Estimates for ideal, clean interfaces

| compound | method | work of separation [J/m²] |
|---|---|---|
| rhombohedral NaLuS2(0001)/tetragonal LuPO4(100) stack | ML-estimated r²SCAN+rVV10 | 0.41 |
| cubic LaMg(100)/hexagonal Co(0001) stack | ML-estimated r²SCAN+rVV10 | 3.1 |